Surrogate-model predictions

ML-r²SCAN+rVV10 run on CuZn (110) on top of LaGaO₃ (120) (remark: this method failed a lab check: a work of adhesion's change between two substrates) finished: ideal work of separation = 1.15 J/m^2
ML-r²SCAN+rVV10 run on face-centered cubic Pt (110) with a cubic SrTl (111) overlayer finished: ideal work of separation = 3.19 J/m^2
ML-r²SCAN+rVV10 run on cubic Co₂MnSi (111) with a face-centered cubic Pt (111) overlayer finished: ideal work of separation = 4.84 J/m^2
ML-r²SCAN+rVV10 run on hexagonal GaN (0001)B with a Fe2P-type Pd₂Si (0001) overlayer (remark: this method failed a lab check: work of separation) finished: ideal work of separation = 2.55 J/m^2
ML-r²SCAN+rVV10 run on P-3m1 SnS2(0001) on I-42m Cu2HgSiTe4(103) finished: ideal work of separation = 0.24 J/m^2
ML-r²SCAN+rVV10 run on orthorhombic ZrSi (010) with an A15 Nb₃Te (100) overlayer finished: ideal work of separation = 3.13 J/m^2
ML-r²SCAN+rVV10 run on orthorhombic V₃B₄ (001) with a hexagonal WC (11-20) overlayer finished: ideal work of separation = 5.63 J/m^2
ML-r²SCAN+rVV10 run on Pmmn Ag3Sn(001) on Cmcm NbB(001) finished: ideal work of separation = 2.52 J/m^2
ML-r²SCAN+rVV10 run on Fm-3m Cu(110) on Fm-3m Pt(100) finished: ideal work of separation = 3.88 J/m^2
ML-r²SCAN+rVV10 run on α-Ta (110) with a tetragonal Pt₃Ge (101) overlayer finished: ideal work of separation = 5.06 J/m^2
ML-r²SCAN+rVV10 run on hexagonal MoSe₂ (0001) with a tetragonal BaHI (001) overlayer finished: ideal work of separation = 0.19 J/m^2
ML-r²SCAN+rVV10 run on rhombohedral TlSbTe₂ (01-12) with a cubic HfW₂ (111) overlayer (remark: this method failed a lab check: work of separation) finished: ideal work of separation = 2.95 J/m^2
ML-r²SCAN+rVV10 run on α-Ti₃AlC₂ (0001) with a hexagonal Ru (0001) overlayer finished: ideal work of separation = 5.5 J/m^2
ML-r²SCAN+rVV10 run on orthorhombic inverse perovskite Sr₃SiO (010) with an orthorhombic Nb₂B₃ (010) overlayer (remark: this method failed a lab check: work of separation) finished: ideal work of separation = 1.32 J/m^2
ML-r²SCAN+rVV10 run on Pnma Ca2Si(001) on Fddd RuGa2(111) finished: ideal work of separation = 1.82 J/m^2
ML-r²SCAN+rVV10 run on monoclinic Te₂O₅ (001) with a tetragonal Pt₃Ge (211) overlayer (remark: this method failed a lab check: work of separation) finished: ideal work of separation = 0.96 J/m^2
ML-r²SCAN+rVV10 run on tetragonal BaTiO₃ (110) with a tetragonal TaO₂ (101) overlayer (remark: this method failed a lab check: work of separation) finished: ideal work of separation = 1.65 J/m^2
ML-r²SCAN+rVV10 run on La(111) on Al2O3(01−12) (corundum structure) (remark: this method failed a lab check: a work of adhesion's change between two substrates) finished: ideal work of separation = 1.57 J/m^2
ML-r²SCAN+rVV10 run on trigonal Ta₂C (10-10) with a monoclinic Ir₄Si₅ (10-1) overlayer finished: ideal work of separation = 4.72 J/m^2
ML-r²SCAN+rVV10 run on tetragonal AgLaOS (001) with a face-centered cubic Ag (110) overlayer (remark: this method failed a lab check: work of separation) finished: ideal work of separation = 1.67 J/m^2
ML-r²SCAN+rVV10 run on tetragonal AgInSe₂ (101) with an orthorhombic CaTiO₃ (100) overlayer finished: ideal work of separation = 0.52 J/m^2
ML-r²SCAN+rVV10 run on P63mc Ru7B3(10-10) on I-42d CuBSe2(110) (remark: this method failed a lab check: work of separation) finished: ideal work of separation = 2.33 J/m^2
ML-r²SCAN+rVV10 run on trigonal PtS₂ (0001) with an orthorhombic LaOS (110) overlayer finished: ideal work of separation = 0.51 J/m^2
ML-r²SCAN+rVV10 run on λ-NdBO₃ (101) with a cubic LaNi₂ (100) overlayer (remark: this method failed a lab check: work of separation) finished: ideal work of separation = 1.49 J/m^2
ML-r²SCAN+rVV10 run on P63/mmc Ti(10-11) on Pnma HfSi(210) finished: ideal work of separation = 3.64 J/m^2
ML-r²SCAN+rVV10 run on hexagonal MoS₂ (0001) with a hexagonal Dy (10-10) overlayer (remark: this method failed a lab check: work of separation) finished: ideal work of separation = 1.63 J/m^2
ML-r²SCAN+rVV10 run on I41/a BaWO4(001) on P-3m1 CaMg2Bi2(0001) finished: ideal work of separation = 0.7 J/m^2
ML-r²SCAN+rVV10 run on I-4 Ni3P(110) on F-43m DyNiSb(100) (remark: this method failed a lab check: work of separation) finished: ideal work of separation = 2.43 J/m^2
ML-r²SCAN+rVV10 run on rhombohedral ZnPtF₆ (01-12) with a trigonal Ta₂C (0001) overlayer (remark: this method failed a lab check: work of separation) finished: ideal work of separation = 4.46 J/m^2
ML-r²SCAN+rVV10 run on hexagonal Zn (0001) with a cubic NiMnSb (111) overlayer finished: ideal work of separation = 2.38 J/m^2
ML-r²SCAN+rVV10 run on hexagonal WS₂ (0001) with a cubic ScPt₃ (100) overlayer (remark: this method failed a lab check: work of separation) finished: ideal work of separation = 1.33 J/m^2
ML-r²SCAN+rVV10 run on P42/nmc ZrO2(100) on P3121 Te(10-10) finished: ideal work of separation = 0.33 J/m^2